Estimates from a network trained on simulations for materials that may not exist

formula	theory	remark	electron barrier [eV]
a-Ti0.6Ta0.4O1.89N0.21/SiGe3 gate stack	ML-r2SCAN with hybrid band edges	a learned potential made the glass; this method failed a lab check	0.76
a-Ho0.8B0.2O1.5/4H-SiC gate stack	ML-r2SCAN with hybrid band edges	a learned potential made the glass; this method failed a lab check; 4f levels left out	0.42
a-In2Ti2O7/single-layer MoTe2 gate stack	ML-r2SCAN with hybrid band edges	a learned potential made the glass; this method failed a lab check	0.14
a-Ta0.6Zn0.4O1.63N0.18/4H-SiC gate stack	ML-r2SCAN with hybrid band edges	a learned potential made the glass; this method failed a lab check	0.22
a-Ta0.9Ge0.1O2.45/single-layer WSe2 gate stack	ML-r2SCAN with hybrid band edges	a learned potential made the glass; this method failed a lab check	0.27
a-Ge0.7Ta0.3O2.15/single-layer MoS2 gate stack	ML-r2SCAN with hybrid band edges	a learned potential made the glass; this method failed a lab check	1.17
a-HfO1.71P0.19/InGaAs2 gate stack	ML-r2SCAN with hybrid band edges	a learned potential made the glass; this method failed a lab check	2.85
a-Si0.9Ge0.1O1.71N0.19/4H-SiC gate stack	ML-r2SCAN with hybrid band edges	a learned potential made the glass; this method failed a lab check	2.42
a-Al0.8Y0.2O1.5/single-layer WSe2 gate stack	ML-r2SCAN with hybrid band edges	a learned potential made the glass; this method failed a lab check	1.67
a-B0.9Hf0.1O1.13P0.28/In2AsP gate stack	ML-r2SCAN with hybrid band edges	a learned potential made the glass; this method failed a lab check	4.34
a-Ga2O3/Ga2AsP gate stack	ML-r2SCAN with hybrid band edges	a learned potential made the glass; this method failed a lab check	-0.51
amorphous La0.8Y0.2O1.5 on InP	ML-r2SCAN with hybrid band edges	a learned potential made the glass; this method failed a lab check	2.48